Rough figures, taken from calculations and perturbed at random.

We consider crystalline TaVN2 on amorphous Al2O3 (remark: a learned potential made the glass), for which the approximate r²SCAN unrelaxed interfacial separation energy per unit area is about 1.51 J/m2.
Note on monolayer SnO on PtTe2: unrelaxed separation energy per unit area with approximate r2SCAN+rVV10 is 0.23 J/m2.
The predicted hole barrier from WS2 into BiOI for BiOI on WS2 (remark: this method failed a lab check: barrier for holes), using approximate r2SCAN+rVV10 with HSE06 band edges, is about 0.52 eV.
Turning to Ge_Al, Ge_Ga or Ge_In at the In0.5Al0.5P/In0.5Ga0.5P(001) interface (0.78×10¹⁴ per cm²), the approximate r²SCAN E_seg (relative to bulk In0.5Ga0.5P) amounts to about 0.0 eV.
Modelling amorphous SiO2 with an Al3Cr metal gate (remark: a learned potential made the glass) with approximate r²SCAN, one finds that the unrelaxed interfacial separation energy per unit area is about 0.9 J/m2.
Next is a S-on-O substitution neighboring an O interstitial in monoclinic hafnium oxide (No. 14), where approximate r²SCAN puts the E_bind ((S_O–O_i)²⁻ formed from S_O⁰ + O_i²⁻, positive if bound) at about 0.9 eV.
As for a Ge-on-In substitution neighboring a Zn-on-In substitution in bixbyite indium oxide (No. 206), the ε(+/0) − Ev with approximate PBE0 comes out at 0.18 eV.
If approximate HSE06 is used for interstitial Sn (Sn_i) diffusion in magnesium oxide (4+ charge state), the resulting 3D migration energy barrier Em is about 3.48 eV.
With exchange and correlation described by approximate dielectric-dependent hybrid+SOC, the electron barrier from PbTiO3 into KNbO3 for the PbTiO3/KNbO3 heterojunction on a (001) SrTiO3 substrate (remark: this method failed a lab check: barrier for electrons) is -0.6 eV.
The total energy with the impurity replacing As in the first atomic layer of GaAs minus that with it at the main interface site for interfacial Te occupying As or P lattice sites in the In0.5Ga0.5P/GaAs(001) heterostructure (1.56×10¹⁴ per cm²), according to approximate HSE06, is about 0.02 eV.
The approximate r²SCAN data give the energy of partitioning from GaAs into In0.25Ga0.75As for Sn in place of Ga or In at the interface of In0.25Ga0.75As on GaAs(001) (1.56×10¹⁴ per cm²) as about -0.07 eV.
With approximate r2SCAN+rVV10 with HSE06 band edges, the hole barrier from PtO2 into GaSe for 1L-GaSe/1L-PtO2 (remark: this method failed a lab check: barrier for holes) is -1.99 eV.
At the approximate r2SCAN+rVV10 with HSE06 band edges level, the hole barrier from HfSe2 into PdS2 for 1L-PdS2/1L-HfSe2 (remark: this method failed a lab check: barrier for holes) is 0.34 eV.
